# Values estimated by a neural network for known or invented materials (not first-principles results)

Q: What does ML-r²SCAN+rVV10 give for amorphous Ga88Sb12 oxide (remark: a learned potential made the glass)?
A: The formation energy is -1.95 eV/atom.

Task: estimate the ML-r²SCAN+rVV10 result for amorphous Ga56Zr44 oxide (remark: a learned potential made the glass).
Answer: formation energy -2.80 eV/atom

Q: What does ML-r²SCAN+rVV10 give for a-Y0.79Al0.15Si0.06Ox (remark: a learned potential made the glass)?
A: The formation energy is -3.71 eV/atom.

Task: estimate the ML-r²SCAN+rVV10 result for amorphous Al89Sc11 oxynitride with 13% N (remark: a learned potential made the glass).
Answer: formation energy -3.01 eV/atom

Task: estimate the ML-r²SCAN result for amorphous Fe71B20Zr9 (remark: a learned potential made the glass).
Answer: formation energy -0.01 eV/atom

Q: What does ML-r²SCAN+rVV10 give for amorphous Al46Hf30Ba24 oxynitride with 49% N (remark: a learned potential made the glass)?
A: The formation energy is -2.36 eV/atom.

Q: What does ML-r²SCAN+rVV10 give for a-C0.79Ta0.21 (ρ = 2.826 g/cm³) (remark: a learned potential made the glass)?
A: The formation energy is 0.38 eV/atom.

Q: What does ML-r²SCAN+rVV10 give for amorphous Zn49In35W16 oxide (remark: a learned potential made the glass)?
A: The formation energy is -1.81 eV/atom.

Task: estimate the ML-r²SCAN+rVV10 result for amorphous Ti44Ta33Sc15Zr8 oxide (remark: a learned potential made the glass).
Answer: formation energy -3.30 eV/atom

Task: estimate the ML-r²SCAN result for Fe0.58B0.24Hf0.18 metallic glass (remark: a learned potential made the glass).
Answer: formation energy -0.09 eV/atom

Task: estimate the ML-r²SCAN+rVV10 result for amorphous B18Te82 (remark: a learned potential made the glass).
Answer: formation energy 0.07 eV/atom

Q: What does ML-r²SCAN+rVV10 give for amorphous Hf54Zr32La14 oxynitride with 41% N (remark: a learned potential made the glass)?
A: The formation energy is -2.86 eV/atom.

Task: estimate the ML-r²SCAN+rVV10 result for amorphous Ge37As23Sb12Te28 (remark: a learned potential made the glass).
Answer: formation energy 0.10 eV/atom

Q: What does ML-r²SCAN+rVV10 give for amorphous Ta76Mo18Ti6 oxide (remark: a learned potential made the glass)?
A: The formation energy is -2.91 eV/atom.

Q: What does ML-r²SCAN+rVV10 give for amorphous Si20Se72S8 (remark: a learned potential made the glass)?
A: The formation energy is -0.23 eV/atom.

Q: What does ML-r²SCAN+rVV10 give for amorphous Ta56Sb34Ti10 oxide (remark: a learned potential made the glass)?
A: The formation energy is -2.57 eV/atom.